Q: What does ML-DFT-r2SCAN give for BaCa₂Ag(010) surface (space group Cmcm, No. 63)?
A: The E_vac − E_F is 2.4 eV.

Q: What does ML-DFT-r2SCAN give for Sr₂Co₄PtB₄(133) surface (space group Fmmm, No. 69)?
A: The E_vac − E_F is 3.4 eV.

Q: What does ML-DFT-r2SCAN give for MnCo₃(001) surface (space group Pmmn, No. 59)?
A: The E_vac − E_F is 4.5 eV.

Task: estimate the ML-DFT-r2SCAN result for VW₃B₄(001) surface (space group Pmm2, No. 25).
Answer: E_vac − E_F 4.5 eV

Task: estimate the ML-DFT-PBEsol result for Ca₂Al₂Zn(013) surface (space group Immm, No. 71).
Answer: E_vac − E_F 3.3 eV

Q: What does ML-r²SCAN+rVV10 give for Rh₂TeAs(102) surface (space group P2₁, No. 4)?
A: The E_vac − E_F is 4.8 eV.

Task: estimate the ML-DFT-r2SCAN result for Sc₂TaN₂(001) surface (space group P4/nmm, No. 129).
Answer: E_vac − E_F 2.3 eV

Task: estimate the ML-DFT-r2SCAN result for YCu₂Ge₂(112) surface (space group I4/mmm, No. 139).
Answer: E_vac − E_F 4.4 eV

Q: What does ML-DFT-r2SCAN give for Ta₃W₅Ir₄(111̄) surface (space group C2/m, No. 12)?
A: The E_vac − E_F is 4.4 eV.

Task: estimate the ML-DFT-r2SCAN result for the (102) surface of TiZn2Tc2Ir10W8 (space group P4/mmm).
Answer: E_vac − E_F 4.8 eV

Task: estimate the ML-DFT-r2SCAN result for Zn₅Rh₂In₄(130) surface (space group Pbam, No. 55).
Answer: E_vac − E_F 4.3 eV

Task: estimate the ML-DFT-r2SCAN result for the (120) surface of TaHfCu2Pt2 (space group Amm2).
Answer: E_vac − E_F 4.4 eV

Q: What does ML-DFT-r2SCAN give for BaRh₂(202̄1) surface (space group P6/mmm, No. 191)?
A: The E_vac − E_F is 2.8 eV.

Q: What does ML-DFT-r2SCAN give for TaIr(001) surface (space group P2₁/m, No. 11)?
A: The E_vac − E_F is 4.7 eV.

Q: What does ML-DFT-r2SCAN give for SrRhAs(202̄1) surface (space group P6₃/mmc, No. 194)?
A: The E_vac − E_F is 3.4 eV.

Task: estimate the ML-DFT-r2SCAN result for VN₂(100) surface (space group Pnma, No. 62).
Answer: E_vac − E_F 5.5 eV